Machine-learning estimates, not calculations

estimated r2SCAN+rVV10 gives a cubic VN(100)/cubic PbTe(100) stack (remark: this method failed a lab check: work of separation) a work of separation of 0.64 J m⁻².
estimated r2SCAN+rVV10 gives a tetragonal YPO4(110)/orthorhombic AlGaN2(010) [wurtzite (10-10)] stack a work of separation of 1.01 J m⁻².
estimated r2SCAN+rVV10 predicts that a cubic YIr2(100)/MAX-phase Ti2GaN(0001) stack has a work of separation of 4.92 J m⁻².
estimated r2SCAN+rVV10 gives a hexagonal MnAs(10-11)/orthorhombic InVO4(010) stack (remark: this method failed a lab check: work of separation) a work of separation of 1.24 J m⁻².
estimated r2SCAN+rVV10 gives a perovskite Ti3AlN(100)/cubic Ag3PO4(100) stack (remark: this method failed a lab check: work of separation) a work of separation of 3.1 J m⁻².
estimated r2SCAN+rVV10 predicts that a hexagonal TaS2(0001)/tetragonal Sr3Ti2O7(001) stack (remark: this method failed a lab check: work of separation) has a work of separation of 0.61 J m⁻².
estimated r2SCAN+rVV10 gives an orthorhombic RuB2(110)/tetragonal CuGaSe2(101) stack (remark: this method failed a lab check: work of separation) a work of separation of 1.56 J m⁻².
estimated r2SCAN+rVV10 gives a rhombohedral KErS2(10-14)/cubic CsCl(110) stack a work of separation of 0.45 J m⁻².
estimated r2SCAN+rVV10 predicts that a film of Pd(001) on Si-terminated Mo5Si3(110) (W5Si3 structure) (remark: this method has passed no lab check, and failed one on pairs that react) has a work of separation of 4.12 J m⁻².
estimated r2SCAN+rVV10 gives a tetragonal InGaAs2(100) [zincblende (110)]/monoclinic ScTaO4(110) stack a work of separation of 0.56 J m⁻².
estimated r2SCAN+rVV10 gives a B2 TiRe(100)/α-Ta(110) stack a work of separation of 5.76 J m⁻².
estimated r2SCAN+rVV10 predicts that a rhombohedral RbDyO2(0001)/orthorhombic TaVO5(010) stack has a work of separation of 0.63 J m⁻².
estimated r2SCAN+rVV10 gives a film of Ca(111) on In2O3(0001) (corundum structure) (remark: this method failed a lab check: a work of adhesion's change between two substrates) a work of separation of 3.03 J m⁻².
estimated r2SCAN+rVV10 gives a rhombohedral Bi(01-12)/cubic Ca3SnO(110) stack (remark: this method failed a lab check: work of separation) a work of separation of 1.1 J m⁻².
estimated r2SCAN+rVV10 predicts that a cubic YbHg(111)/fluorite-type NiSi2(111) stack has a work of separation of 2.04 J m⁻².
estimated r2SCAN+rVV10 predicts that R-3m Bi4Se3(0001) on Fm-3m Mg2Ge(111) (remark: this method failed a lab check: work of separation) has a work of separation of 0.87 J m⁻².
estimated r2SCAN+rVV10 gives a mullite-type Bi2Al4O9(010)/CdSb-type ZnAs(010) stack a work of separation of 0.61 J m⁻².
estimated r2SCAN+rVV10 gives Cmcm ZrSi2(010) on Pm-3m KMgH3(100) (remark: this method failed a lab check: work of separation) a work of separation of 0.7 J m⁻².
estimated r2SCAN+rVV10 predicts that Pm-3m YPd3(100) on Fm-3m PbF2(110) (remark: this method failed a lab check: work of separation) has a work of separation of 1.62 J m⁻².
estimated r2SCAN+rVV10 gives an antifluorite Na2Te(111)/orthorhombic Ca3VN3(010) stack a work of separation of 0.79 J m⁻².
estimated r2SCAN+rVV10 predicts that an orthorhombic Pd3S(111)/tetragonal NbAs(101) stack has a work of separation of 3.04 J m⁻².
estimated r2SCAN+rVV10 gives an orthorhombic Y3Ge5(001)/tetragonal Cu2CdGeSe4(001) stack (remark: this method failed a lab check: work of separation) a work of separation of 1.06 J m⁻².
estimated r2SCAN+rVV10 gives a marcasite-type NiSb2(010)/trigonal CaCd2As2(0001) stack (remark: this method failed a lab check: work of separation) a work of separation of 0.75 J m⁻².
estimated r2SCAN+rVV10 predicts that a hexagonal Mg(10-10)/orthorhombic Cu3Sn(100) stack has a work of separation of 1.76 J m⁻².
estimated r2SCAN+rVV10 gives a hexagonal Ta5N6(0001)/trigonal NiTe2(0001) stack a work of separation of 2.1 J m⁻².
estimated r2SCAN+rVV10 predicts that a cubic TbHg(111)/cubic CdTe(111)B stack (remark: this method failed a lab check: work of separation) has a work of separation of 1.9 J m⁻².
estimated r2SCAN+rVV10 predicts that a hexagonal Re(10-10)/TiO2(112) (I41/amd) stack (remark: this method failed a lab check: work of separation) has a work of separation of 1.61 J m⁻².
estimated r2SCAN+rVV10 predicts that P63/mmc C(0001) on Fm-3m Rh2P(111) has a work of separation of 0.61 J m⁻².
estimated r2SCAN+rVV10 predicts that Fm-3m Co(100) on Cmcm FeAl6(111) has a work of separation of 4 J m⁻².
estimated r2SCAN+rVV10 predicts that a tetragonal TaO2(100)/fluorite-type PtIn2(111) stack has a work of separation of 0.49 J m⁻².
estimated r2SCAN+rVV10 gives an orthorhombic Sb2Se3(100)/tetragonal ZnGeAs2(110) stack a work of separation of 0.36 J m⁻².
estimated r2SCAN+rVV10 gives a tetragonal MgSiAs2(101)/cubic CsCl(110) stack a work of separation of 0.52 J m⁻².